Estimates for ideal, clean interfaces

| Crystal | Method | Remark | Work of separation [J m⁻²] |
|---|---|---|---|
| Ru(0001) in contact with TaSi$_2$(0001) (C40 structure) | surrogate r2SCAN+rVV10 | this method has passed no lab check, and failed one on pairs that react | 4.97 |
| cubic NbC(100) grown on tetragonal Bi$_2$O$_2$Te(101) | surrogate r2SCAN+rVV10 | this method failed a lab check: work of separation | 0.76 |